Machine-learning estimates, not calculations

Task: estimate the ML-estimated r2SCAN+rVV10 result for Fm-3m Ca(111) on P4/mbm YB4(100).
Answer: work of separation W_sep 2.3 J m-2

Q: What does ML-estimated r2SCAN+rVV10 give for P6/mmm YCo5(0001) on C2/m NbAs2(001)?
A: The work of separation W_sep is 3.6 J m-2.

Q: What does ML-estimated r2SCAN+rVV10 give for a film of rutile-type IrO2 (100) on CaCu5-type ThIr5 (0001)?
A: The work of separation W_sep is 3.9 J m-2.

Q: What does ML-estimated r2SCAN+rVV10 give for a film of cubic SrS (100) on half-Heusler NbFeSb (110)?
A: The work of separation W_sep is 0.8 J m-2.

Task: estimate the ML-estimated r2SCAN+rVV10 result for a film of B2 LiTl (100) on t-HfO2 (100) (remark: this method failed a lab check: work of separation).
Answer: work of separation W_sep 1.8 J m-2

Q: What does ML-estimated r2SCAN+rVV10 give for a film of β-Co (100) on oP10-CrB4 (101)?
A: The work of separation W_sep is 4.3 J m-2.

Task: estimate the ML-estimated r2SCAN+rVV10 result for a film of tetragonal CuGaS2 (101) on β-ThCl4 (101).
Answer: work of separation W_sep 0.3 J m-2

Task: estimate the ML-estimated r2SCAN+rVV10 result for a film of cubic LaPb3 (100) on cubic BN (100) (remark: this method failed a lab check: work of separation).
Answer: work of separation W_sep 1.9 J m-2

Task: estimate the ML-estimated r2SCAN+rVV10 result for Pb (111) in contact with N-terminated ε-Fe2N-structured Ta2N (0001) (remark: this method has passed no lab check, and failed one on pairs that react).
Answer: work of separation W_sep 0.8 J m-2

Task: estimate the ML-estimated r2SCAN+rVV10 result for Tl (0001) in contact with B-terminated aluminium diboride-structured AlB2 (0001) (remark: this method has passed no lab check, and failed one on pairs that react).
Answer: work of separation W_sep 1.3 J m-2

Task: estimate the ML-estimated r2SCAN+rVV10 result for a film of rhombohedral KNdTe2 (0001) on rhombohedral KLaTe2 (0001).
Answer: work of separation W_sep 0.9 J m-2

Q: What does ML-estimated r2SCAN+rVV10 give for a film of cubic LiZn (111) on hexagonal Nb2AlC (0001)?
A: The work of separation W_sep is 2.6 J m-2.

Q: What does ML-estimated r2SCAN+rVV10 give for a film of body-centered cubic Na (110) on cubic Mo3Si (110)?
A: The work of separation W_sep is 1.5 J m-2.

Q: What does ML-estimated r2SCAN+rVV10 give for a film of B2 NdZn (110) on kesterite-type Cu2ZnSnS4 (100) (remark: this method failed a lab check: work of separation)?
A: The work of separation W_sep is 2.3 J m-2.

Q: What does ML-estimated r2SCAN+rVV10 give for a film of hexagonal V2AlC (0001) on body-centered cubic Mo (111)?
A: The work of separation W_sep is 4.6 J m-2.

Q: What does ML-estimated r2SCAN+rVV10 give for I-42d AgGaTe2(110) on Pnma PbCl2(101)?
A: The work of separation W_sep is 0.4 J m-2.

Q: What does ML-estimated r2SCAN+rVV10 give for a film of H-phase Ti2AlN (10-10) on monoclinic SrBi2O4 (100) (remark: this method failed a lab check: work of separation)?
A: The work of separation W_sep is 0.7 J m-2.

Q: What does ML-estimated r2SCAN+rVV10 give for V(110) on LaB6(111) (calcium hexaboride structure) (remark: this method has passed no lab check, and failed one on pairs that react)?
A: The work of separation W_sep is 3.6 J m-2.

Q: What does ML-estimated r2SCAN+rVV10 give for a film of cubic SrHg (110) on tetragonal Sn (101)?
A: The work of separation W_sep is 1.3 J m-2.

Task: estimate the ML-estimated r2SCAN+rVV10 result for Pm-3n Nb3Ge(111) on Pm-3n Nb3Te(111).
Answer: work of separation W_sep 4.6 J m-2

Q: What does ML-estimated r2SCAN+rVV10 give for a film of cubic YIr2 (111) on hexagonal Co (0001)?
A: The work of separation W_sep is 3.3 J m-2.

Q: What does ML-estimated r2SCAN+rVV10 give for a film of TiAl3-type NbGa3 (101) on cubic Ar (111) (remark: this method failed a lab check: work of separation)?
A: The work of separation W_sep is 0.2 J m-2.

Task: estimate the ML-estimated r2SCAN+rVV10 result for a film of NaCl-type KH (100) on L-Mg2NF (001).
Answer: work of separation W_sep 0.8 J m-2

Q: What does ML-estimated r2SCAN+rVV10 give for a film of kesterite-type Cu2ZnSnS4 (001) on NaCl-type TbN (100)?
A: The work of separation W_sep is 1.5 J m-2.

Task: estimate the ML-estimated r2SCAN+rVV10 result for Nb(110) on LiTaO3(11−20) (lithium niobate structure) (remark: this method failed a lab check: a work of adhesion's change between two substrates).
Answer: work of separation W_sep 2.3 J m-2

Q: What does ML-estimated r2SCAN+rVV10 give for a film of orthorhombic AuSn4 (110) on D8m V5Si3 (100)?
A: The work of separation W_sep is 3.1 J m-2.

Q: What does ML-estimated r2SCAN+rVV10 give for Im-3m W(100) on I4/mmm Ba2PbO4(110) (remark: this method failed a lab check: work of separation)?
A: The work of separation W_sep is 4.1 J m-2.

Task: estimate the ML-estimated r2SCAN+rVV10 result for a film of cubic BaMoO3 (110) on monoclinic YNbO4 (010) (remark: this method failed a lab check: work of separation).
Answer: work of separation W_sep 1.2 J m-2

Q: What does ML-estimated r2SCAN+rVV10 give for TiN (001) in contact with rock salt-structured LiCl (001) (remark: this method failed a lab check: a work of adhesion's change between two substrates)?
A: The work of separation W_sep is 0.4 J m-2.

Task: estimate the ML-estimated r2SCAN+rVV10 result for P63/mmc InSe(0001) on Pna21 BeSiN2(010).
Answer: work of separation W_sep 0.3 J m-2

Q: What does ML-estimated r2SCAN+rVV10 give for a film of monoclinic MoO2 (100) on hexagonal MoSe2 (0001) (remark: this method failed a lab check: work of separation)?
A: The work of separation W_sep is 0.5 J m-2.

Task: estimate the ML-estimated r2SCAN+rVV10 result for Im-3m Ra(100) on Pm-3n Nb3Ge(100).
Answer: work of separation W_sep 1.8 J m-2